Estimates for ideal, clean interfaces

Compound & Functional & Remark & Work of separation [J/m²] \\
\hline
R-3m Bi3Se4(0001) on Pnma PbCl2(001) & ML-r2SCAN+rVV10 & this method failed a lab check: work of separation & 0.31 \\
P63/mmc Cr2AlC(10-10) on Cmcm SnSe(010) & ML-r2SCAN+rVV10 & this method failed a lab check: work of separation & 0.91 \\